Surrogate-model predictions

LiF(110) with an Ag(111) overlayer; ML-predicted r2SCAN+rVV10 (remark: this method failed a lab check: a work of adhesion's change between two substrates); work of interfacial separation per unit area: 0.47 J/m^2
trigonal Ti$_{3}$O(0001)/tetragonal GeO$_{2}$(101) stack; ML-predicted r2SCAN+rVV10 (remark: this method failed a lab check: work of separation); interface separation energy: 6.97 J/m^2